At the ML-DFT (r2SCAN) level, the (001) facet of Mg₂Ca₃Se₅ in I4̄m2 shows a surface energy of 0.4 J/m2.
According to ML-DFT (r2SCAN), the (111) surface of Zr5Sb in Cmmm has an E_vac − E_F of 3.6 eV.
According to ML-DFT (r2SCAN), NaCoAl₄ in Pmma has a plasma frequency of 3.9 eV.
According to an ML model of a dielectric-dependent hybrid+SOC, YScO₃/PbTiO₃ (substrate: NaTa₀.₂₅Nb₀.₇₅O₃(001)) (remark: this method failed a lab check) has a ΔE_v (YScO₃ relative to PbTiO₃) of -1.2 eV.
At the ML-DFT (r2SCAN) level, Ba3NiIrO6 in R-3c (remark: without LO-TO splitting) shows a top zone-centre optical mode of 613 1/cm.
At the ML-r²SCAN+rVV10 level, a-Ta₀.₄La₀.₃₇Mg₀.₂₃O₁.₆₀₄N₀.₁₂₁ (remark: a learned potential made the glass) shows a mass density (ρ) of 6.8 g cm⁻³.
According to ML-DFT (r2SCAN), Pt₈Si₃B in Cm has a G of 58 GPa.
At the ML-hybrid DFT (HSE06) level, KCd₂GaTe₄ in I4̄2m shows an estimated band gap E_g of 1.6 eV.
At the ML-r²SCAN+rVV10 level, FrSrAs in P4/nmm shows a G of 8 GPa.
According to ML-hybrid DFT (HSE06), Ba8SrB6As12 in Pm-3m has a high-frequency dielectric constant ε_∞ of 6.8.
At the ML-DFT (r2SCAN) level, La2AuAl3 in P63/mmc shows a plasma frequency of 3.3 eV.
According to ML-DFT (r2SCAN), Ca₂LaAlO in P4/mmm has a plasma frequency of 1.0 eV.